Values estimated by a neural network for materials that may not exist.

When hexagonal Rb3Rh2H9 [P63/mmc, no. 194] is calculated with ML-HSE06, the predicted fundamental gap including spin–orbit effects is 3.53 eV.
When a bcc K (100)/tetragonal BaCu2O2 (100) junction is calculated with ML-r2SCAN+rVV10, the interfacial dipole is 0.07 eV.